Estimates for ideal, clean interfaces

compound	functional	remark	work of separation [J m-2]
I4/mmm TiAl3(001) on Pnma ZrPtGe(001)	ML-predicted r2SCAN+rVV10	-	3.79
Pm-3m FeNi3(100) on P-3m1 SrZn2P2(0001)	ML-predicted r2SCAN+rVV10	this method failed a lab check: work of separation	2.68
TaTe$_{2}$(20-1)/VIr$_{3}$(100) stack	ML-predicted r2SCAN+rVV10	-	1.98
Gd$_{2}$BiO$_{2}$(101)/GaAs(110) stack	ML-predicted r2SCAN+rVV10	this method failed a lab check: work of separation	0.7
ThN(100)/InAs(110) stack	ML-predicted r2SCAN+rVV10	this method failed a lab check: work of separation	1.52
P4/mmm TiAlN2(001) [rock salt (100)] on Fd-3m Pd13Te3(100)	ML-predicted r2SCAN+rVV10	-	2.64
R-3m Sb(0001) on I4/mcm Fe2B(001)	ML-predicted r2SCAN+rVV10	-	1.95
In$_{6}$S$_{7}$(001)/RbTbS$_{2}$(10-14) stack	ML-predicted r2SCAN+rVV10	-	0.7